According to ML-DFT (r2SCAN), Sn3Ni/a-Al2O3 (remark: a learned potential made the glass; this method failed a lab check) has a WF_eff of 4.33 eV.

At the ML-DFT (r2SCAN) level, W3Cr/a-HfSiO4 (remark: a learned potential made the glass; this method failed a lab check) shows a WF_eff of 4.22 eV.

At the ML-DFT (r2SCAN) level, Ru3Lu/a-HfO2, interfacial oxygen 4.5 nm⁻² (remark: a learned potential made the glass; this method failed a lab check) shows a WF_eff of 4.22 eV.

According to ML-DFT (r2SCAN), crystalline LaTiN2/a-Al2O3 (remark: a learned potential made the glass; this method failed a lab check) has a WF_eff of 3.24 eV.

According to ML-DFT (r2SCAN), largely disordered HfNi/a-ZrO2, interfacial oxygen 4.5 nm⁻² (remark: a learned potential made the glass; this method failed a lab check) has a WF_eff of 3.59 eV.

At the ML-DFT (r2SCAN) level, Zr3Y/a-SiO2 (remark: a learned potential made the glass; this method failed a lab check) shows a WF_eff of 3.35 eV.

According to ML-DFT (r2SCAN), V3Ca/a-Al2O3 (remark: a learned potential made the glass; this method failed a lab check) has a WF_eff of 3.27 eV.

At the ML-DFT (r2SCAN) level, YZr/a-Al2O3 (remark: a learned potential made the glass; this method failed a lab check) shows a WF_eff of 3.44 eV.

At the ML-DFT (r2SCAN) level, CrSc on amorphous SiO2 (remark: a learned potential made the glass; this method failed a lab check) shows a WF_eff of 3.30 eV.

According to ML-DFT (r2SCAN), RhSi3/a-ZrO2 (remark: a learned potential made the glass; this method failed a lab check) has a WF_eff of 3.87 eV.

According to ML-DFT (r2SCAN), crystalline YZrN2/a-Al2O3 (remark: a learned potential made the glass; this method failed a lab check) has a WF_eff of 3.07 eV.

At the ML-DFT (r2SCAN) level, Zn3Hf/a-Al2O3 (remark: a learned potential made the glass; this method failed a lab check) shows a WF_eff of 3.79 eV.

At the ML-DFT (r2SCAN) level, Bi3In/a-HfO2, interfacial oxygen 7 nm⁻² (remark: a learned potential made the glass; this method failed a lab check) shows a WF_eff of 4.97 eV.

According to ML-DFT (r2SCAN), TaV/a-ZrO2, interfacial oxygen 2 nm⁻² (remark: a learned potential made the glass; this method failed a lab check) has a WF_eff of 3.85 eV.

At the ML-DFT (r2SCAN) level, TiLa/a-Al2O3 (remark: a learned potential made the glass; this method failed a lab check) shows a WF_eff of 3.37 eV.

At the ML-DFT (r2SCAN) level, Al3Zr/a-Al2O3, interfacial oxygen 7 nm⁻² (remark: a learned potential made the glass; this method failed a lab check) shows a WF_eff of 3.59 eV.

According to ML-DFT (r2SCAN), crystalline Hf3YC4/a-HfO2 (remark: a learned potential made the glass; this method failed a lab check) has a WF_eff of 3.59 eV.

According to ML-DFT (r2SCAN), Lu3Nb/a-HfO2 (remark: a learned potential made the glass; this method failed a lab check) has a WF_eff of 3.30 eV.

According to ML-DFT (r2SCAN), crystalline Ta3ScN4 on amorphous HfO2 with 2 O/nm² between them (remark: a learned potential made the glass; this method failed a lab check) has a WF_eff of 4.11 eV.

At the ML-DFT (r2SCAN) level, largely disordered Pt3Sr/a-ZrO2 (remark: a learned potential made the glass; this method failed a lab check) shows a WF_eff of 4.21 eV.

At the ML-DFT (r2SCAN) level, crystalline Nb3SrC4/a-HfO2, interfacial oxygen 4.5 nm⁻² (remark: a learned potential made the glass; this method failed a lab check) shows a WF_eff of 3.61 eV.

According to ML-DFT (r2SCAN), crystalline Mg/a-Al2O3 (remark: a learned potential made the glass; this method failed a lab check) has a WF_eff of 3.36 eV.

According to ML-DFT (r2SCAN), Co3Nb/a-Al2O3 (remark: a learned potential made the glass; this method failed a lab check) has a WF_eff of 4.19 eV.

According to ML-DFT (r2SCAN), Ru3Mo on amorphous SiO2 (remark: a learned potential made the glass; this method failed a lab check) has a WF_eff of 4.30 eV.

At the ML-DFT (r2SCAN) level, SrHf/a-HfO2 (remark: a learned potential made the glass; this method failed a lab check) shows a WF_eff of 3.26 eV.

At the ML-DFT (r2SCAN) level, TlSi3/a-Al2O3 (remark: a learned potential made the glass; this method failed a lab check) shows a WF_eff of 4.04 eV.

According to ML-DFT (r2SCAN), Pb3Al/a-Al2O3 (remark: a learned potential made the glass; this method failed a lab check) has a WF_eff of 3.97 eV.

At the ML-DFT (r2SCAN) level, largely disordered Os3Hf/a-HfO2, interfacial oxygen 4.5 nm⁻² (remark: a learned potential made the glass; this method failed a lab check) shows a WF_eff of 4.39 eV.

At the ML-DFT (r2SCAN) level, crystalline AlRu/a-SiO2 (remark: a learned potential made the glass; this method failed a lab check) shows a WF_eff of 4.29 eV.

According to ML-DFT (r2SCAN), crystalline MoC/a-Al2O3 (remark: a learned potential made the glass; this method failed a lab check) has a WF_eff of 4.15 eV.

At the ML-DFT (r2SCAN) level, crystalline HfWN2/a-Al2O3 (remark: a learned potential made the glass; this method failed a lab check) shows a WF_eff of 4.66 eV.

According to ML-DFT (r2SCAN), crystalline MnAlN2/a-Al2O3 (remark: a learned potential made the glass; this method failed a lab check) has a WF_eff of 3.76 eV.